Estimates, from a fitted model

ML-estimated heat of formation (GdB4Ru): -0.49 eV atom⁻¹

ML-estimated heat of formation (SrCe0.6Y0.15La0.15In0.1O2.8): -3.58 eV atom⁻¹

ML-estimated heat of formation (Fe6Cl4O2): -1.07 eV atom⁻¹

ML-estimated heat of formation (P63/m Nd(KO)3): -2.30 eV atom⁻¹

ML-estimated heat of formation (La2Ca3H12O6F12): -2.55 eV atom⁻¹

ML-estimated heat of formation (BiBa2): -0.93 eV atom⁻¹